Surrogate-model predictions

| formula | method | remark | work of separation [J/m²] |
|---|---|---|---|
| Pm-3m NdZn(100) on Fm-3m LaTe(100) | estimated r2SCAN+rVV10 | - | 1.31 |
| I4/mmm VNi3(001) on Pa-3 RuS2(100) | estimated r2SCAN+rVV10 | this method failed a lab check: work of separation | 3.41 |